Machine-learning estimates, not calculations

estimated HSE06 hybrid DFT run on cubic diamond (C), B_C–Ga_C complex finished: association energy (isolated defects minus complex) for B_C⁻¹ + Ga_C⁰ -> (B_C-Ga_C)⁻¹ = 0.31 eV
surrogate HSE06 hybrid DFT run on monoclinic ZrO2 (P21/c), B on Zr's site next to Sc on Zr's site finished: association energy (isolated defects minus complex) for neutral defects = 1.06 eV
ML-estimated HSE06 hybrid DFT run on InGaZnO4 (P2/m), Ge_Ga–Mg_Zn complex, alloy in an ordered configuration finished: association energy (isolated defects minus complex) for neutral defects = 0 eV
ML-predicted HSE06 hybrid DFT run on zinc blende GaSb (F-43m), F_Sb–P_Ga complex finished: association energy (isolated defects minus complex) for Fermi energy at mid-gap = 1.37 eV